Output of a DFT surrogate for real and hypothetical materials.

CoGeMo5Ir2S10 (Pmm2); ML-r²SCAN; calculated density: 6.75 g/cc
Y₂Zn₂Sn (Cmmm); ML-r²SCAN; Debye temperature: 296 K
CsSrS3 (P3); ML-r2SCAN+rVV10 shifted to the HSE06 gap; birefringence value (Δn) at λ = 589 nm: 0.201
LaPd₄In₆ (I4̄2m); ML-r²SCAN; density of states at the Fermi level with spin-orbit coupling: 0.322 per eV per atom
ZrWS₄ (P1); ML-r2SCAN+rVV10; calculated density: 5.47 g/cc
ScSbO₄(101) surface (I4₁/amd); ML-r²SCAN; estimated surface band gap: 3.11 eV
C₁₀H₂₀Cl₆NiO₈S₂ (P1̄); ML-r2SCAN with spin–orbit coupling; VB spin-splitting coefficient α: 0.0000 eV Å
Hg₇Pd (P6̄m2); ML-r²SCAN; R at λ = 633 nm: 64.0 %